Estimated by a model fitted to DFT

[ML-r2SCAN] ZnSe in F-43m, W migration by the interstitial mechanism, zinc-blende, charge +3: migration barrier = 1.41 eV
[ML-r2SCAN] gallium antimonide, F_i migration, q = -1: migration barrier = 0.91 eV
[ML-estimated r2SCAN] gallium arsenide, Ge_i migration, q = -2: migration barrier = 0.93 eV
[ML-predicted r2SCAN] wurtzite beryllium oxide, P_i migration, q = +5: migration barrier = 3.5 eV
[surrogate r2SCAN] GeO2 in P3121, As migration by the interstitial mechanism, α-quartz, charge +1: migration barrier = 0.96 eV
[ML-r2SCAN] tungsten, diffusion of the As_W-Va_W complex: migration barrier = 2.09 eV
[surrogate r2SCAN] polar orthorhombic hafnia, Ni_i migration, q = +1: migration barrier = 1.71 eV
[ML-r2SCAN] β-silicon nitride, As_i migration, q = +3: migration barrier = 0.25 eV
[estimated HSE06] θ-aluminum oxide, Cr_i migration, q = +2: migration barrier = 0.75 eV
[estimated HSE06] indium phosphide, Ga_i migration, q = -1: migration barrier = 1.06 eV
[ML-estimated HSE06] gallium phosphide, diffusion of the W_Ga-Va_Ga complex, q = 0: migration barrier = 2.42 eV
[ML-r2SCAN] bixbyite scandia, Ge_i migration, q = +2: migration barrier = 1.69 eV
[surrogate r2SCAN] ordered crystalline IGZO, Al_i migration, q = +1: migration barrier = 1.2 eV
[ML-predicted HSE06] zinc-blende boron nitride, Au_i migration, q = +1: migration barrier = 1.33 eV
[ML-predicted r2SCAN] ZrO2 in P21/c, vanadium migration by the interstitial mechanism, monoclinic, charge +1: migration barrier = 2.55 eV
[estimated r2SCAN] zinc oxide, diffusion of the Mn_Zn-Va_Zn complex, q = -1: migration barrier = 1.22 eV
[surrogate r2SCAN] ordered ferroelectric HZO, Cr_i migration, q = +3: migration barrier = 2.65 eV
[estimated r2SCAN] diamond-cubic carbon, diffusion of the Fe_C-Va_C complex, q = -2: migration barrier = 7.17 eV
[surrogate r2SCAN] Ga2O3 in C2/m, As migration by the interstitial mechanism, β-phase, charge -1: migration barrier = 0.46 eV
[ML-predicted r2SCAN] rutile tin dioxide, diffusion of the Lu_Sn-Va_Sn complex, q = -5: migration barrier = 3.01 eV
[ML-r2SCAN] zinc-blende ZnS, N_i migration, q = 0: migration barrier = 1.49 eV
[ML-r2SCAN] silicon, diffusion of the B_Si-Va_Si complex, q = -2: migration barrier = 1.67 eV
[estimated r2SCAN] aluminum arsenide, N_i migration, q = -3: migration barrier = 1.77 eV
[ML-predicted r2SCAN] zircon-type hafnium silicate, C_i migration, q = +2: migration barrier = 1.79 eV
[estimated HSE06] SnO in P4/nmm, W migration by the interstitial mechanism, tetragonal, charge +1: migration barrier = 1.34 eV
[surrogate r2SCAN] zinc telluride, diffusion of the Ga_Te-Va_Te complex, q = +1: migration barrier = 1.56 eV
[ML-HSE06] gallium nitride, diffusion of the Mn_Ga-Va_Ga complex, q = -1: migration barrier = 2.56 eV
[ML-estimated r2SCAN] SiC in F-43m, Cr migration by the vacancy mechanism, 3C, on C's site, paired with a vacancy of C, charge -2: migration barrier = 4.66 eV
[ML-estimated r2SCAN] fluorite-type calcium fluoride, In_i migration, q = +1: migration barrier = 1.2 eV
[ML-estimated r2SCAN] YOF in R-3m, W migration by the vacancy mechanism, rhombohedral, on Y's site, paired with a vacancy of Y, charge -2: migration barrier = 3.39 eV
[surrogate HSE06] garnet YAG, diffusion of the As_O-Va_O complex, q = +1: migration barrier = 2.18 eV
[ML-estimated r2SCAN] bixbyite indium(III) oxide, Ti_i migration, q = +2: migration barrier = 1.61 eV